ML estimates for materials that may not exist (not calculations).

| Formula | Space group | Case | Theory | Remark | Result |
|---|---|---|---|---|---|
| CdAl5Sr | I-4m2 | - | ML-DFT (r2SCAN) | - | ΔE_f -0.13 eV/atom |
| moly disulfide | P6_3/mmc | point defect Ag_S | ML-DD-RSH-CAM | further charges may be stable | E(0/-) - E_VBM 0.77 eV |
| lithium orthophosphate | Pnma | - | ML-r²SCANh | - | predicted E_g 7.58 eV |
| YRh on InP(001) | - | - | ML-r²SCAN with HSE06 band edges | this method failed a lab check | electron injection barrier 0.06 eV |